Surrogate-model predictions

- AlN, manganese–nitrogen defect pair (Mn_{Al}–Nᵢ): ML-estimated HSE pair binding energy (Mn_{Al}⁻ + Nᵢ³⁻ -> (Mn_{Al}-Nᵢ)⁴⁻, positive = bound) -0.81 eV